Estimates from a network trained on simulations for real and hypothetical materials (not first-principles results).

Calculations on Co$_2$MnGe(110) on a ZnRh$_2$O$_4$(100) substrate with ML-r2SCAN+rVV10 with HSE06 band edges (remark: this method failed a lab check) yield an n-SBH of 1.6 eV.
With ML-r²SCAN, we obtain for the TaMoN/ZnO(000$\bar{1}$) contact an areal energy density of the interface of -2.6 J m-2.
With ML-r2SCAN+rVV10, we obtain for Se and Mn on each other's sites in Mn7V4AgSe16 in P4mm (charge: 0) a close anti-site pair energy of 2.8 eV.
Calculations on YMg$_{10}$Ag$_2$ intermetallic in Fmmm, No. 69 with ML-r²SCAN yield a formation enthalpy of -0.1 eV atom⁻¹.
With ML-r2SCAN+rVV10, we obtain for AsPSe glass (atomic ratio As:P:Se = 14:4:82) (remark: a learned potential made the glass) a Young's modulus of 13 GPa.
With ML-r2SCAN+rVV10, we obtain for ZnSe$_2$(100)/InP(111)B (remark: this method failed a lab check) a work of separation per unit area of 1.0 J m-2.
Calculations on the (331) surface of RuV$_{63}$N$_{64}$ (ruthenium vanadium nitride) in Fm$\bar{3}$m, No. 225 with ML-r²SCAN yield a specific surface energy of 2.3 J m-2.
Calculations on migration of the Mo interstitial in Mo (path: the easiest) with ML-r2SCAN on a learned potential's paths yield an activation energy for migration of 0.1 eV.
Calculations on the (010) surface of ordered Na$_2$AgAs$_{0.5}$P$_{0.5}$ in Amm2, No. 38 (from the bulk band edges) with ML-HSE yield a VBM depth below vacuum of 3.3 eV.
With ML-r2SCAN+rVV10, we obtain for the (11$\bar{2}$0) surface of Ge3 Si1 Te5 in P3m1, No. 156 a specific surface energy of 0.4 J m-2.
With ML-r2SCAN+rVV10, we obtain for the (011) surface of CaBiCuS$_3$ (calcium bismuth copper sulfide) in P2$_1$/m, No. 11 a VBM depth below vacuum of 4.4 eV.
Calculations on As1 Au2 Bi1 Sb1 Se7 in P1, No. 1 with ML-r2SCAN+rVV10 yield an estimated energy band gap of 0.0 eV.
Calculations on the (100) surface of Ca2OTe in P4/nmm (from the bulk band edges) with ML-r2SCAN+rVV10 yield a VBM depth below vacuum of 4.3 eV.
With ML-r2SCAN+rVV10, we obtain for Ta$_{13.3}$Zn$_{9.1}$In$_8$Mg$_{7.6}$O$_{62}$ glass (remark: a learned potential made the glass) a Young's modulus of 105 GPa.
With ML-r²SCAN, we obtain for Ba$_2$In$_7$Si (barium indium silicide) in P$\bar{4}$m2, No. 115 a Drude plasma frequency of 4.0 eV.
With ML-r²SCAN, we obtain for TcRu3 in P63/mmc a bulk elastic modulus of 343 GPa.
Calculations on Al$_2$Ag$_2$Bi$_3$Au$_2$ intermetallic in I$\bar{4}$m2, No. 119 with ML-r²SCAN yield a Drude plasma frequency of 4.5 eV.
Calculations on La$_5$Sn$_3$N (lanthanum tin nitride) in C2/m, No. 12 with ML-r²SCAN yield a r2SCAN plasma frequency of 0.8 eV.
Calculations on Hf$_2$Os$_4$GaGe (hafnium osmium gallium germanide) in R$\bar{3}$m, No. 166 with ML-r²SCAN yield a formation enthalpy of -0.4 eV atom⁻¹.
Calculations on C:H glass (56 at.% C and 44 at.% H, 1.698 g/cm3) with ML-r2SCAN+rVV10 (remark: a learned potential made the glass) yield a Young's modulus of 89 GPa.
With ML-r2SCAN+rVV10 with HSE06 band edges, we obtain for TiSi(001) on an As$_2$Te$_3$(201) substrate (remark: this method failed a lab check) an n-SBH of 0.2 eV.
With ML-r2SCAN+rVV10, we obtain for bilayer BiTe$_2$S$_7$ (remark: this method failed a lab check) a separation energy per unit area of 0.31 J m-2.
With ML-r²SCAN, we obtain for the (0001) surface of NiBi$_2$Te$_4$ (nickel bismuth telluride) in R$\bar{3}$m, No. 166 a VBM depth below vacuum of 5.2 eV.
Calculations on VN(100) on a LaAsTe(101) substrate with ML-r2SCAN+rVV10 with HSE06 band edges (remark: this method failed a lab check) yield an n-SBH of 0.2 eV.
With ML-r²SCAN, we obtain for BaPtZnSn2 in P4/nmm a formation enthalpy of -0.7 eV atom⁻¹.
Calculations on paired Pd-on-Au and Au-on-Pd antisites in Bi$_6$PdAu$_2$ intermetallic in Immm, No. 71 (charge: 0) with ML-r²SCAN yield a close anti-site pair energy of 0.2 eV.
Calculations on the (311) surface of AuHgAs (gold mercury arsenide) in Fm$\bar{3}$m, No. 225 with ML-r2SCAN+rVV10 yield a specific surface energy of 0.5 J m-2.
With ML-HSE, we obtain for Ga$_{11}$AlO$_{18}$ (gallium aluminum oxide) in P3, No. 143 an estimated energy band gap of 4.6 eV.
With ML-r²SCAN, we obtain for Cu1 La1 O6 Sb1 Sr1 in Pc, No. 7 a static dielectric constant κ of 19.
With ML-HSE, we obtain for Sn$_{\mathrm{In}}$ in BaIn$_2$O$_4$ (barium indium oxide) in P2$_1$/m, No. 11 (remark: further charges may be stable) an acceptor level (0/-) above E$_v$ of 3.8 eV.
With ML-r²SCAN, we obtain for paired Lu-on-La and La-on-Lu antisites in La$_3$LuO$_6$ (lanthanum lutetium oxide) in R3, No. 146 (charge: 0) a close anti-site pair energy of 0.1 eV.
Calculations on SnTe glass (atomic ratio Sn:Te = 83:17) with ML-r2SCAN+rVV10 (remark: a learned potential made the glass) yield a Young's modulus of 40 GPa.